Surrogate-model predictions

Compound	Method	Work of separation [J/m^2]
I4/m Ta4N5(100) on I4/mcm Co2B(110)	ML-predicted r²SCAN+rVV10	4.35
AlGaAs2(001) [zincblende (100)]/LaOF(001) junction	ML-predicted r²SCAN+rVV10	0.94